Surrogate-model predictions

Fd-3m YNi2(110) on Fm-3m Cs2SnCl6(110); surrogate r2SCAN+rVV10 (remark: this method failed a lab check: work of separation); interface separation energy: 1.55 J m-2
cubic CoAl (110)/tetragonal Zr5Te4 (110) interface; surrogate r2SCAN+rVV10; interface separation energy: 1.65 J m-2
monoclinic In2Ge2O7 (110)/rhombohedral MoS2 (0001) interface; surrogate r2SCAN+rVV10; interface separation energy: 0.33 J m-2
TiSi2 (021) [Cmcm]/rhombohedral CaCN2 (01-12) interface; surrogate r2SCAN+rVV10 (remark: this method failed a lab check: work of separation); interface separation energy: 0.68 J m-2
MAX-phase Ti2GaN (0001)/orthorhombic Nb3B4 (001) interface; surrogate r2SCAN+rVV10; interface separation energy: 4.34 J m-2
D8m W5Si3 (100)/C11b TaNi2 (001) interface; surrogate r2SCAN+rVV10; interface separation energy: 3.44 J m-2
cubic LaRu2 (111)/CsCl-type HoRh (111) interface; surrogate r2SCAN+rVV10; interface separation energy: 3.09 J m-2
orthorhombic YGe (111)/cubic Fe (110) interface; surrogate r2SCAN+rVV10; interface separation energy: 2.85 J m-2
Fd-3m YPt2(111) on P6322 Ni3N(0001); surrogate r2SCAN+rVV10; interface separation energy: 3.87 J m-2
body-centered cubic W (110)/rhombohedral perovskite LaCuO3 (10-14) interface; surrogate r2SCAN+rVV10; interface separation energy: 4.59 J m-2
B2 NdHg (110)/orthorhombic FeB (001) interface; surrogate r2SCAN+rVV10; interface separation energy: 2.65 J m-2
tetragonal MoSi2 (101)/hexagonal YCu5 (11-21) interface; surrogate r2SCAN+rVV10; interface separation energy: 3.3 J m-2